Pt3Sn (111)/SrO (001) (rock salt type)
functional: ML-r²SCAN+rVV10 with HSE06 band edges
n-type Schottky barrier height: 2.58 eV

SrNb2O5 in P4/mmm, No. 123, O vacancy hopping, path: the easiest
functional: ML-r²SCAN on a learned potential's paths
migration energy ΔEm: 1.13 eV